ZrRh₂Zn in Fm3̄m, cubic was studied in ML-r²SCAN, where its estimated bandgap energy equals 0.0 eV.